# Output of a DFT surrogate for possibly hypothetical materials (not first-principles results)

Calculations on Cd(0001) on Sc2Si2O7(110) (thortveitite structure) with ML-r2SCAN+rVV10 (remark: this method failed a lab check) yield a work of adhesion (at most twice the metal's surface energy) of 0.419 J/m². Calculations on the Al-terminated AlB2(0001)/Al3Sc(111) interface with ML-r2SCAN+rVV10 (remark: this method failed a lab check) yield a work of adhesion (at most twice the metal's surface energy) of 2.37 J/m². With ML-r2SCAN+rVV10, we obtain for the MoC(10−10)/Na(110) interface (remark: this method failed a lab check) a work of adhesion (at most twice the metal's surface energy) of 0.53 J/m². Calculations on Au(001) on GaPO4(01−12) (berlinite structure) with ML-r2SCAN+rVV10 (remark: this method failed a lab check) yield a work of adhesion (at most twice the metal's surface energy) of 0.59 J/m². With ML-r2SCAN+rVV10, we obtain for the MgO(110)/Cr(110) interface (remark: this method failed a lab check) a work of adhesion (at most twice the metal's surface energy) of 2.38 J/m². With ML-r2SCAN+rVV10, we obtain for Pb(111) on VSi-ended V3Si(001) (A15 structure) (remark: this method failed a lab check) a work of adhesion (at most twice the metal's surface energy) of 0.92 J/m². Calculations on the B-terminated TaB2(0001)/CuZn(110) interface with ML-r2SCAN+rVV10 (remark: this method failed a lab check) yield a work of adhesion (at most twice the metal's surface energy) of 2.75 J/m². Calculations on the BaF2(110)/Pb(001) interface with ML-r2SCAN+rVV10 (remark: this method failed a lab check) yield a work of adhesion (at most twice the metal's surface energy) of 0.260 J/m². With ML-r2SCAN+rVV10, we obtain for the Mo2C(101)/Ru(0001) interface (remark: this method failed a lab check) a work of adhesion (at most twice the metal's surface energy) of 4.51 J/m². With ML-r2SCAN+rVV10, we obtain for the MoO2(100)/Pt(001) interface (remark: this method failed a lab check) a work of adhesion (at most twice the metal's surface energy) of 1.88 J/m². Calculations on the N-terminated Ti3AlN(001)/CuAu(101) interface with ML-r2SCAN+rVV10 (remark: this method failed a lab check) yield a work of adhesion (at most twice the metal's surface energy) of 2.73 J/m². With ML-r2SCAN+rVV10, we obtain for the Co-terminated CoSi(111)/Pt(111) interface (remark: this method failed a lab check) a work of adhesion (at most twice the metal's surface energy) of 3.95 J/m².